At the ML-r2SCAN level, orthorhombic Ba4PtGe2O10 (No. 64) (T = 300 K) shows a κL (isotopically pure) of 1.56 W/m-K.
At the ML-r2SCAN+U level, orthorhombic Gd2Ni2O5 (No. 63) (T = 300 K) shows a κL (isotopically pure) of 4.3 W/m-K.
At the ML-r2SCAN level, hexagonal Ca4OCl6 (No. 186) (T = 300 K) shows a κL (isotopically pure) of 1.03 W/m-K.
According to ML-r2SCAN+rVV10, rhombohedral GaGeSe (No. 166) has a mean κ_lat at room temperature with no phonon–isotope scattering (r2SCAN phonon BTE) of 17.0 W/m-K.
According to ML-r2SCAN, tetragonal At2TeS (No. 115) (temperature: 300) has a mean κ_lat at room temperature with no phonon–isotope scattering (r2SCAN phonon BTE) of 0.71 W/m-K.
According to ML-r2SCAN+U, monoclinic MnCsTeO6 (No. 15) (T = 300 K) has a κL (isotopically pure) of 3.05 W/m-K.
According to ML-r2SCAN+rVV10, Sn2Pt2Cl6O (P63mc) (at 300 K) has a κL (isotopically pure) of 0.64 W/m-K.
According to ML-r2SCAN+rVV10, trigonal Cd4SeTe3 (No. 154) (temperature: 300) has a mean κ_lat at room temperature with no phonon–isotope scattering (r2SCAN phonon BTE) of 0.70 W/m-K.
According to ML-r2SCAN, monoclinic ThVO4Cl (No. 12) (T = 300 K) has a κL (isotopically pure) of 2.40 W/m-K.
At the ML-r2SCAN level, orthorhombic Ba3AlFO4 (No. 62) (T = 300 K) shows a κL (isotopically pure) of 1.35 W/m-K.
According to ML-r2SCAN, triclinic Ca3Ge2P4 (No. 2) has a mean κ_lat at room temperature with no phonon–isotope scattering (r2SCAN phonon BTE) of 4.7 W/m-K.
According to ML-r2SCAN, monoclinic Cs2Rb2RhO4 (No. 12) (T = 300 K) has a κL (isotopically pure) of 1.06 W/m-K.
At the ML-r2SCAN level, ThSi2O6 (C2/c) (at 300 K) shows a κL (isotopically pure) of 5.3 W/m-K.
At the ML-r2SCAN+rVV10 level, monoclinic Ca4Sn7GeTe12 (No. 13) (temperature: 300) shows a mean κ_lat at room temperature with no phonon–isotope scattering (r2SCAN phonon BTE) of 0.87 W/m-K.
At the ML-r2SCAN+rVV10 level, SrCaZnAs2 (Cmc21) (at 300 K) shows a κL (isotopically pure) of 2.53 W/m-K.
According to ML-r2SCAN, monoclinic YIn3S6 (No. 11) (T = 300 K) has a κL (isotopically pure) of 1.47 W/m-K.